Surrogate-model predictions

compound; method; remark; result
P4/nmm ZrS(001) on Pm-3m YZn(100); ML-estimated r2SCAN+rVV10; -; work per unit area to separate the interface into two free surfaces 2 J/m²
Cmcm Hf3AlN(001) with a P-6m2 WC(11-20) overlayer; ML-estimated r2SCAN+rVV10; -; work per unit area to separate the interface into two free surfaces 4.2 J/m²
Sr(111)/Si-terminated Mo3Si(110) (A15 structure); ML-estimated r2SCAN+rVV10; this method has passed no lab check, and failed one on pairs that react; reversible work per unit area to separate the interface into two free surfaces 2 J/m²
Pnma NiGe(011) on P63/mmc Ti(0001); ML-estimated r2SCAN+rVV10; -; work per unit area to separate the interface into two free surfaces 3.8 J/m²